Estimated by a model fitted to DFT

crystal	functional	remark	ideal work of separation [J m-2]
CuBSe2(101) grown on monoclinic HfZrO4(102) [ferroelectric hafnia (210)]	ML-predicted r2SCAN+rVV10	-	1.23
Mo5Ge3(101) grown on InBO3(10-11)	ML-predicted r2SCAN+rVV10	this method failed a lab check: work of separation	2.01
TlErS2(0001) grown on TlSbTe2(0001)	ML-predicted r2SCAN+rVV10	-	0.34
SrTl(100) grown on CsAu(110)	ML-predicted r2SCAN+rVV10	this method failed a lab check: work of separation	0.77
LaMg3(100) grown on Bi4Se3(0001)	ML-predicted r2SCAN+rVV10	-	2.43
Ti3AlC2(0001) grown on Pt3Te4(0001)	ML-predicted r2SCAN+rVV10	-	2.66
P6222 NbGe2(10-10) on P4/mmm TiAl(101)	ML-predicted r2SCAN+rVV10	-	3.27
Sn(100) deposited on C40-structured TaSi2(11−21)	ML-predicted r2SCAN+rVV10	this method has passed no lab check, and failed one on pairs that react	1.73
Ta2Se(001) grown on Fe2B(101)	ML-predicted r2SCAN+rVV10	-	1
HfSi(110) grown on KAlF4(001)	ML-predicted r2SCAN+rVV10	this method failed a lab check: work of separation	0.45
ScRh3(111) grown on ScAl3(100)	ML-predicted r2SCAN+rVV10	-	4.3
CuTe(001) grown on Sr2TiO4(001)	ML-predicted r2SCAN+rVV10	this method failed a lab check: work of separation	0.32
HoTl(111) grown on P(010)	ML-predicted r2SCAN+rVV10	this method failed a lab check: work of separation	1.79
P21/c Pd7Se2(10-1) on Fm-3m Ir2P(100)	ML-predicted r2SCAN+rVV10	-	3.4
OsP2(010) grown on Lu2WO6(001)	ML-predicted r2SCAN+rVV10	-	1.32
LuIr2(110) grown on Cs(110)	ML-predicted r2SCAN+rVV10	-	1.17